# Neural-network predictions for real and hypothetical materials

With ML-r2SCAN and HSE06, we obtain for SrMg3Cu2O6 (strontium magnesium copper oxide) in C2/c an ε(0) of 12.2.

Calculations on Rb2HfZrCu2S6 in R-3 with ML-r²SCAN yield an ε(0) of 25.4.

Calculations on BaHfS3 (barium hafnium sulfide) in C2/m with ML-r2SCAN and r2SCAN+rVV10 yield an ε(0) of 35.0.

With ML-r2SCAN+U and HSE06, we obtain for Fe4Cr2MnTi2O15 in C2/c an ε(0) of 21.1.

Calculations on Sr2GdBiO6 (strontium gadolinium bismuth oxide) in P21/c with ML-r2SCAN, with HSE06's ε∞ yield an ε(0) of 19.2.

Calculations on KBVO4F in Cc with ML-r²SCAN yield an ε(0) of 8.3.

Calculations on Fe2GaO5 (iron gallium oxide) in P21/m with ML-r2SCAN+U, with HSE06's ε∞ yield an ε(0) of 18.1.

With ML-r2SCAN and r2SCAN+rVV10, we obtain for CdMgGeSe4 in I-4 an ε(0) of 8.9.

Calculations on Ba2MgAs2 (barium magnesium arsenide) in Cmc21 with ML-r2SCAN and r2SCAN+rVV10 yield an ε(0) of 15.6.

Calculations on MgAgAs-type PtErSb with ML-r²SCAN yield an ε(0) of 19.3.

With ML-r²SCAN, we obtain for Cr4Nb2Lu2K2O21 in I-4 an ε(0) of 13.2.

Calculations on C13H14O3S2 in P21 with ML-r2SCAN and HSE06 yield an ε(0) of 3.68.

Calculations on Ba5B3O9F in Pnma with ML-r²SCAN yield an ε(0) of 12.1.

Calculations on Tm6UO12 (thulium uranium oxide) in R-3 with ML-r²SCAN yield an ε(0) of 15.7.

With ML-r²SCAN, we obtain for BeB2S4 in I-4 an ε(0) of 7.6.

Calculations on Cu4ZnO3 (copper zinc oxide) in Cmm2 with ML-r²SCAN yield an ε(0) of 9.9.

Calculations on CdCu2SiSe2O2 in C2 with ML-r²SCAN yield an ε(0) of 11.2.

With ML-PBEsol+U, we obtain for NaMnVF6 (sodium manganese vanadium fluoride) in P42nm an ε(0) of 7.0.

With ML-r2SCAN and r2SCAN+rVV10, we obtain for C13H14N4S in Pc an ε(0) of 3.97.

Calculations on BaPdO(GeO4) in C2/c with ML-r2SCAN+U and HSE06 yield an ε(0) of 15.8.

With ML-r2SCAN+U and HSE06, we obtain for olivine MgLiAsO4 an ε(0) of 7.9.

Calculations on PaOBr3 in C2/m with ML-r2SCAN and r2SCAN+rVV10 yield an ε(0) of 9.5.

Calculations on BaNb2Ga2Ge2O12 in C2 with ML-r2SCANh yield an ε(0) of 15.4.

With ML-r2SCAN+U+rVV10 and HSE06, we obtain for NiRh2F12 (nickel rhodium fluoride) in P-1 an ε(0) of 5.32.

With ML-r²SCAN, we obtain for Al8Mg8SbO8N7 in P1 an ε(0) of 8.6.

Calculations on Zn2Ti4GdNaO12 in C2/m with ML-r2SCANh yield an ε(0) of 37.8.

With ML-r2SCAN+U and PBEsol+U, we obtain for CrPdSbO6 in P42nm an ε(0) of 14.0.

Calculations on Hg3Ti2Mg3Ba2N8 in P1 with ML-r²SCAN yield an ε(0) of 19.4.

With ML-r2SCAN+U and HSE06, we obtain for Fe6Si2ICl3O8 in P-1 an ε(0) of 7.7.

Calculations on K2Co(SeO4)2·2H2O in P-1 with ML-r2SCAN+U and HSE06 yield an ε(0) of 6.05.

With ML-r2SCAN and HSE06, we obtain for In2Cu3MgSb2O12 in Pn-3 an ε(0) of 13.0.

With ML-r2SCAN and r2SCAN+rVV10, we obtain for C4H4AgF4N2NbO in Cmce an ε(0) of 6.22.